Estimated by a model fitted to DFT

When the Cl_O–W_La complex in hexagonal La₂O₃ is calculated with ML-HSE06 hybrid DFT (remark: shallow levels aren't counted), the triple acceptor level (2-/3-) above E_v is 4.88 eV. When the Fᵢ–Feᵢ complex in 2H-MoS₂ (space group No. 194) is calculated with ML-HSE06 hybrid DFT (remark: shallow levels aren't counted), the donor level (1+/0) above E_v is 0.76 eV. We ran surrogate HSE06 hybrid DFT on Zn on Si's site next to interstitial C in 4H-SiC (space group P63mc) (remark: shallow levels aren't counted) and found that its double donor level (2+/1+) above E_v is 0.41 eV. When the Ga_Hf–Sr_Hf complex in HfSiO₄ (space group No. 141) is calculated with estimated HSE06 hybrid DFT (remark: shallow levels aren't counted), the acceptor level (0/1-) above E_v is 0.77 eV. When the Hf_In–Se_O complex in bixbyite In₂O₃ (space group No. 206) is calculated with ML-predicted HSE06 hybrid DFT (remark: shallow levels aren't counted), the transition level (7+/5+) above E_v is 0.33 eV. When Li on Si's site next to a vacancy of N in Si2N2O (space group Cmc21) is calculated with ML-predicted HSE06 hybrid DFT (remark: shallow levels aren't counted), the transition level (3-/4-) above E_v is 6.21 eV. We ran estimated HSE06 hybrid DFT on a vacancy of Sn next to interstitial Be in rutile SnO2 (space group P42/mnm) (remark: shallow levels aren't counted) and found that its double donor level (2+/1+) above E_v is 0.61 eV. When the Ge_Hf–K_Zr complex in ZrHfO₄ (space group No. 7) (ordered alloy) is calculated with estimated HSE06 hybrid DFT (remark: shallow levels aren't counted), the transition level (1-/3-) above E_v is 1.97 eV. When the Mn_Al–Te_N complex in wurtzite AlN (space group No. 186) is calculated with ML-estimated HSE06 hybrid DFT (remark: shallow levels aren't counted), the donor level (1+/0) above E_v is 2.19 eV. We ran surrogate HSE06 hybrid DFT on the Ba_Hf–Li_Hf complex in monoclinic HfO₂ (space group No. 14) (remark: shallow levels aren't counted) and found that its transition level (1-/3-) above E_v is 1.96 eV. When the Br_N–Hᵢ complex in β-Si₃N₄ is calculated with estimated HSE06 hybrid DFT (remark: shallow levels aren't counted), the transition level (1+/1-) above E_v is 4.18 eV. When the Mg_Si–Se_O complex in α-quartz SiO₂ is calculated with ML-estimated HSE06 hybrid DFT (remark: shallow levels aren't counted), the donor level (1+/0) above E_v is 2.58 eV. We ran ML-estimated HSE06 hybrid DFT on the Be_In–Ta_In complex in ZB InP (remark: shallow levels aren't counted) and found that its donor level (1+/0) above E_v is 1.23 eV. We ran ML-HSE06 hybrid DFT on a chromium interstitial neighboring a vanadium interstitial in beta-Ga₂O₃ (space group No. 12) (remark: shallow levels aren't counted) and found that its double donor level (2+/1+) above E_v is 3.19 eV. We ran ML-HSE06 hybrid DFT on Te on O's site next to interstitial Cu in alpha-Al2O3 (space group R-3c) (remark: shallow levels aren't counted) and found that its double donor level (2+/1+) above E_v is 2.89 eV. When Hf on Zn's site next to Zn on In's site in InGaZnO4 (space group P2/m) (an ordered alloy) is calculated with ML-HSE06 hybrid DFT (remark: shallow levels aren't counted), the double donor level (2+/1+) above E_v is 0.05 eV. When La on Sc's site next to Na on Sc's site in cubic Sc2O3 (space group Ia-3) is calculated with ML-HSE06 hybrid DFT (remark: shallow levels aren't counted), the transition level (0/2-) above E_v is 1.23 eV. We ran ML-estimated HSE06 hybrid DFT on the Ge_C–Pt_C complex in diamond (C) (remark: shallow levels aren't counted) and found that its donor level (1+/0) above E_v is 1.54 eV. We ran ML-estimated HSE06 hybrid DFT on the Lu_Al–Ta_Al complex in B3 AlAs (remark: shallow levels aren't counted) and found that its donor level (1+/0) above E_v is 1.36 eV. When the Si_N–Va_Ga complex in hexagonal GaN is calculated with surrogate HSE06 hybrid DFT (remark: shallow levels aren't counted), the triple donor level (3+/2+) above E_v is 1.1 eV. We ran ML-estimated HSE06 hybrid DFT on Ag on Ge's site next to C on Ge's site in diamond-cubic Ge (space group Fd-3m) (remark: shallow levels aren't counted) and found that its acceptor level (0/1-) above E_v is 0.13 eV. We ran ML-estimated HSE06 hybrid DFT on the Hf_W–P_W complex in 2H-WSe₂ (remark: shallow levels aren't counted) and found that its acceptor level (0/1-) above E_v is 0.15 eV. We ran ML-HSE06 hybrid DFT on the C_F–N_F complex in CaF₂ (space group No. 225) (remark: shallow levels aren't counted) and found that its double acceptor level (1-/2-) above E_v is 7 eV. We ran estimated HSE06 hybrid DFT on the Cu_Ga–Clᵢ complex in ZB GaAs (remark: shallow levels aren't counted) and found that its donor level (1+/0) above E_v is 0.03 eV. We ran ML-estimated HSE06 hybrid DFT on the Sb_Ge–Coᵢ complex in rutile GeO₂ (space group No. 136) (remark: shallow levels aren't counted) and found that its donor level (1+/0) above E_v is 3.63 eV. When the Al_In–Mnᵢ complex in CuAu-I ordered GaInAs₂ (ordered alloy) is calculated with ML-estimated HSE06 hybrid DFT (remark: shallow levels aren't counted), the double donor level (2+/1+) above E_v is 0.25 eV. When the C_Mg–Fᵢ complex in rocksalt MgO is calculated with estimated HSE06 hybrid DFT (remark: shallow levels aren't counted), the transition level (1+/1-) above E_v is 4.66 eV. We ran ML-estimated HSE06 hybrid DFT on the Ge_Ga–Zr_Ga complex in zincblende GaP (remark: shallow levels aren't counted) and found that its double donor level (2+/1+) above E_v is 1.49 eV. We ran surrogate HSE06 hybrid DFT on the Re_La–Sc_La complex in rhombohedral perovskite AlLaO₃ (remark: shallow levels aren't counted) and found that its triple donor level (3+/2+) above E_v is 1.69 eV. When K on Sn's site next to Re on Sn's site in α-SnO (space group P4/nmm) is calculated with ML-HSE06 hybrid DFT (remark: shallow levels aren't counted), the donor level (1+/0) above E_v is 0.55 eV. When the N_O–P_Ti complex in anatase (TiO₂) is calculated with ML-HSE06 hybrid DFT (remark: shallow levels aren't counted), the transition level (6+/0) above E_v is 2.15 eV. We ran ML-HSE06 hybrid DFT on Ca on Cd's site next to Si on Cd's site in zinc-blende CdTe (space group F-43m) (remark: shallow levels aren't counted) and found that its transition level (2+/0) above E_v is 1.31 eV.